Calculated results with some random noise added

Task: estimate the approximate HSE06 result for Mg on Hf's site next to Zr on Hf's site in polar orthorhombic HfO2.
Answer: 0/-2 thermodynamic level (from VBM) 1.28 eV

Task: estimate the approximate HSE06 result for yttrium in place of one hafnium atom beside substitutional aluminum on the hafnium sublattice in Hf0.5Zr0.5O2 in hafnia's polar orthorhombic form, with Hf and Zr in alternate (001) planes (remark: the host may rearrange around Al_Hf–Y_Hf(0)).
Answer: position of the 0/-2 level above the VBM 1.96 eV